Approximate values from a learned model for possibly hypothetical materials (not calculations):

crystal & theory & remark & Young's modulus [GPa] \\
\hline
amorphous HfO$_2$/La$_2$O$_3$-doped SiO$_2$ (16.9 mol% HfO$_2$ and 5.8 mol% La$_2$O$_3$) & ML-r2SCAN+rVV10 & a learned potential made the glass & 70 \\
amorphous Y$_2$O$_3$/SiO$_2$-doped ZrO$_2$ (11.1 mol% Y$_2$O$_3$ and 7.8 mol% SiO$_2$) & ML-r2SCAN+rVV10 & a learned potential made the glass & 131 \\